ML estimates for possibly hypothetical materials (not calculations).

C<sub>28</sub>H<sub>46</sub>Mo (space group P-1, no. 2) by ML-r²SCAN+rVV10 → estimated smallest direct band-gap energy E<sub>g</sub>,dir 1.37 eV